# Surrogate-model predictions for materials that may not exist (not first-principles results)

crystal & symmetry & method & remark & result \\
\hline
triclinic AgGaO$_{8}$Si$_{3}$ & P$\bar{1}$, no. 2 & ML-r²SCAN & - & largest phonon band gap 136 cm-1 \\
tetragonal Br$_{2}$Cl$_{2}$CoCs$_{2}$ & I4/mmm, no. 139 & ML-r2SCAN shifted to the HSE06 gap & - & maximum theoretical PV efficiency for a 0.5-micrometer-thick absorber (direct absorption only) 0.0 % \\
RuPt2 & Immm & ML-r²SCAN & - & interband part of Im ε(ω) at a photon energy of 5 eV 4.89 \\
Ni2Te7As4Ir8Au & Amm2 & ML-r2SCAN+rVV10 & - & interband part of Im ε(ω) at a photon energy of 1.5 eV 20.1 \\
amorphous In53W24Al17Zn6 oxide & - & ML-r2SCAN+rVV10 & a learned potential made the glass & average cation coordination number 5.30 \\
La7Ru2As2 & Imm2 & ML-r²SCAN & - & spin polarization of the current 3 % \\
ZrCoSn & P-62m & ML-r²SCAN & - & phonon contribution to the Helmholtz free energy (T = 298 K) -21 meV/atom \\
cubic AgTi$_{3}$ & Pm$\bar{3}$n, no. 223 & ML-r²SCAN & - & spectral reflectance R(λ) at 450 nm 51.0 % \\
cubic CdPd$_{2}$Sc & Fm$\bar{3}$m, no. 225 & ML-r²SCAN & - & atomic volume 17.2 Å^3/atom \\
monoclinic Br$_{6}$K$_{3}$Mo & P2$_{1}$/c, no. 14 & ML-r2SCAN+U+rVV10 shifted to the HSE06 gap & - & index of refraction at 589 nm 1.87 \\
hexagonal AgLa$_{7}$Ni$_{19}$ & P6$_{3}$/mmc, no. 194 & ML-r²SCAN & - & ε$_{2}$ at 633 nm 24.7 \\
Cs3Y3HfS8 & R-3m & ML-r2SCAN+rVV10 & - & hole effective mass m$_{h}$* in the (001) plane 0.64 m₀ \\